In place of calculations or measurements, all entries below give a machine-learned model's estimate of what the named method would yield. Some random noise has been added.

Estimated E_b for neutral pair from neutral constituents (energy cost of separating the pair) for phosphorus incorporated on the oxygen sublattice complexed with hafnium at an interstitial site in rutile (O2Ti) (ML-predicted DFT-HSE06): 1.03 eV.
According to ML-predicted DFT-r2SCAN, the bulk-to-interface transfer energy (dopant energy at the best interface site minus that in the semiconductor) for an extra Cl atom between lattice sites in the interfacial region of Hf5Ge3/Ge(111) (remark: an idealized interface) equals about -3.9 eV.
Checked the ML-predicted DFT-HSE06 capture energy (drop in energy on adding one neutral interstitial to the neutral cluster) for the Zr interstitial held at a vacant site bordered by one Bi in substitutional positions in diamond-cubic Ge (Fd-3m) and got about 2.67 eV.
In the ML-predicted DFT-HSE06 description of the SeBe3V complex in Ge, the overall cluster binding energy (all species neutral, positive when more stable than the fully separated parts) is 4.30 eV.
Applied to interstitial Co attached to a cluster of two Sb substituted next to a vacancy in diamond cubic Si, ML-predicted DFT-HSE06 gives the capture energy (drop in energy on adding one neutral interstitial to the neutral cluster) as 2.7 eV.
Estimated interface segregation energy for interstitial Pd at the buried interface of Nb3Ge-covered Si(001) (remark: an idealized interface) (ML-predicted DFT-r2SCAN): -2.0 eV.
Estimated solute segregation energy (energy with the dopant at its preferred interface site less that with it in the semiconductor) for the Ni interstitial at the interface of Nb5Si3 on Ge(111) (remark: an idealized interface) (ML-predicted DFT-r2SCAN): about -1.6 eV.
According to ML-predicted DFT-HSE06, the complex binding energy (isolated defects minus complex) for neutral pair from neutral constituents for the In–Li complex (In_Ce–Li_i) in ceria (CeO2) (No. 225) equals 1.67 eV.
